At the ML-hybrid DFT (HSE06) level, Al₂BaTe₄ (Fddd) shows a predicted band gap Eg of 2.53 eV.
According to ML-hybrid DFT (HSE06), La₄H₂BrF₆N₃O (P-1) has a predicted band gap Eg of 4.72 eV.
According to ML-hybrid DFT (HSE06), AlGdSr₂O₅ (Pbcm) has a predicted band gap Eg of 5.31 eV.
At the ML-hybrid DFT (HSE06) level, Nb₄RbK₃Te₁₂ (C2/m) shows a predicted band gap Eg of 0.70 eV.